Estimates for ideal, clean interfaces

* interface between La(111) and wurtzite-type GaN(11−20): estimated r2SCAN+rVV10 (remark: this method failed its lab check) work of interfacial separation per unit area 2.55 J m⁻²
* monoclinic NbSe3(10-1) with a rhombohedral PdCoO2(01-12) overlayer: estimated r2SCAN+rVV10 interface separation energy 0.6 J m⁻²